Machine-learning estimates, not calculations

[estimated r²SCAN+rVV10] Fm-3m Co2FeAl(111)/P-3m1 zirconium diselenide (0001) stack (remark: this method failed a lab check: work of separation): interfacial work of separation = 1.81 J/m²
[estimated r²SCAN+rVV10] Fm-3m Co2MnGa(110)/Pm-3m CuAu3(110) stack: interfacial work of separation = 3.24 J/m²
[estimated r²SCAN+rVV10] P-62m Pt2Ge(10-11)/P63/mmc titanium monoselenide (10-10) stack: interfacial work of separation = 2.03 J/m²
[estimated r²SCAN+rVV10] I4/mmm Mn2Au(103) on P-3m1 CaCd2P2(10-11) (remark: this method failed a lab check: work of separation): interfacial work of separation = 1.38 J/m²